Machine-learning estimates, not calculations

compound & theory & remark & result \\
\hline
Mg(10-11) grown on MgAl$_2$O$_4$(110) & ML-predicted r²SCAN+rVV10 & this method failed a lab check: work of separation & separation work 1.27 J/m2 \\
PrOI(001) grown on AlAs(100) & ML-predicted r²SCAN+rVV10 & - & separation work 0.35 J/m2 \\
YCuS$_2$(100) grown on Cu$_2$HgSiTe$_4$(001) & ML-predicted r²SCAN+rVV10 & - & separation work 0.49 J/m2 \\
Ta$_2$Se(001) grown on Ti$_5$Si$_4$(001) & ML-predicted r²SCAN+rVV10 & - & separation work 1.31 J/m2 \\
WC(10-10) grown on PbS(100) & ML-predicted r²SCAN+rVV10 & this method failed a lab check: work of separation & separation work 1.46 J/m2 \\
Ba$_3$V$_2$O$_8$(0001) grown on PbClF(001) & ML-predicted r²SCAN+rVV10 & - & separation work 0.27 J/m2 \\
Ni$_3$N(10-11) grown on BaZrO$_3$(100) & ML-predicted r²SCAN+rVV10 & this method failed a lab check: work of separation & separation work 2.39 J/m2 \\
Co$_2$B(101) grown on ScGe(010) & ML-predicted r²SCAN+rVV10 & - & separation work 3.39 J/m2 \\
NbB(001) grown on TmIn$_3$(111) & ML-predicted r²SCAN+rVV10 & - & separation work 2.74 J/m2 \\
CuZn(110)/anatase-structured TiO$_2$(001) & ML-predicted r²SCAN+rVV10 & this method failed a lab check: a work of adhesion's change between two substrates & ideal work of separation (W$_{sep}$) 0.83 J/m2 \\
W$_2$B(211) grown on Co$_2$MnGa(100) & ML-predicted r²SCAN+rVV10 & - & separation work 5.35 J/m2 \\
Hf(0001) grown on Li(110) & ML-predicted r²SCAN+rVV10 & - & separation work 1.88 J/m2 \\
Fm-3m LiI(100) on Pa-3 PtP2(100) & ML-predicted r²SCAN+rVV10 & - & separation work 0.58 J/m2 \\
NiSi$_2$(111) grown on V$_6$C$_5$(0001) & ML-predicted r²SCAN+rVV10 & - & separation work 3.27 J/m2 \\
Pm-3m YPd3(110) on P63/mmc Cr2AlC(10-10) & ML-predicted r²SCAN+rVV10 & - & separation work 2.59 J/m2 \\
Pb(001)/tetragonal zirconia-structured HfO$_2$(001) & ML-predicted r²SCAN+rVV10 & this method failed a lab check: a work of adhesion's change between two substrates & ideal work of separation (W$_{sep}$) 0.46 J/m2 \\
ZrMo$_2$(110) grown on NiSb(10-10) & ML-predicted r²SCAN+rVV10 & - & separation work 3.61 J/m2 \\
P6422 TaSi2(10-10) on Cmc21 ZrGeTe4(010) & ML-predicted r²SCAN+rVV10 & this method failed a lab check: work of separation & separation work 1.16 J/m2 \\
P4/nmm LiOH(001) on P42/nmc ZrO2(100) & ML-predicted r²SCAN+rVV10 & - & separation work 0.89 J/m2 \\
Ti$_3$Al(0001) grown on BP(111)B & ML-predicted r²SCAN+rVV10 & this method failed a lab check: work of separation & separation work 2.76 J/m2 \\
Ta$_2$Si(101) grown on Ba$_2$ZrS$_4$(001) & ML-predicted r²SCAN+rVV10 & this method failed a lab check: work of separation & separation work 1.49 J/m2 \\
Pt$_5$Se$_4$(001) grown on Sb$_2$Se$_3$(100) & ML-predicted r²SCAN+rVV10 & this method failed a lab check: work of separation & separation work 0.48 J/m2 \\
Imm2 Cu2SnTe3(101) on R-3m PdCoO2(0001) & ML-predicted r²SCAN+rVV10 & - & separation work 2.7 J/m2 \\
AuSn$_4$(010) grown on PdS(001) & ML-predicted r²SCAN+rVV10 & this method failed a lab check: work of separation & separation work 1.44 J/m2 \\